Machine-learned estimates follow: all values approximate what the named method would give, and none is a calculation or measurement. Some random noise has been added.

With the ML-estimated HSE06 functional, the attachment energy (one extra neutral interstitial joining a neutral cluster, positive if bound) for an interstitial molybdenum atom attached to a dopant-vacancy complex of composition Be2V in diamond cubic Si works out to 2.0 eV.
At the ML-estimated HSE06 level, the total neutral-cluster binding energy for a complex of one vacancy and one Sn and one N on adjoining lattice sites in silicon-I is 3.9 eV.
Method: ML-estimated HSE06; property: binding energy (energy cost of separating the pair) for neutral defects; structure: the Au–Ni complex (Au_Si–Ni_Ge) in zincblende SiGe (alloy in an ordered configuration); value: 0.8 eV.
Using ML-estimated r²SCAN, we find that the best-site segregation energy for the SrSi/Si(110) heterointerface hosting substitutional sulfur (remark: an idealized interface) is about -2.6 eV.
The stepwise interstitial binding energy obtained with ML-estimated HSE06 for a single aluminum interstitial attached to the vacancy-centred Mg2V cluster in Ge (germanium) (remark: all defects neutral) is 2.82 eV.
Note that the ML-estimated r²SCAN energy of segregation (dopant at the optimal interface site minus dopant in the semiconductor) for interstitial zinc where TiNi2Ga meets Si(111) (remark: an idealized interface) is -1.0 eV.
Density functional theory with ML-estimated HSE06 puts the binding energy (positive if they attract) (between neutral defects) for a boron–calcium defect pair (B_{Ge}–Ca_{Ge}) in Ge at about 0.7 eV.
The entry for the W(110)/Mo-terminated Mo2B(001) interface after the addition of phosphorus at 0.89 monolayer coverage (remark: not checked against measurements) records the ML-estimated r²SCAN relaxed separation energy per unit area as 3.0 J/m².
For a system consisting of tantalum at an interstitial site at the SiGe(110) face beneath a layer of HfSi (remark: an idealized interface), the ML-estimated r²SCAN bulk-to-interface transfer energy (dopant energy at the best interface site minus that in the semiconductor) is -3.7 eV.
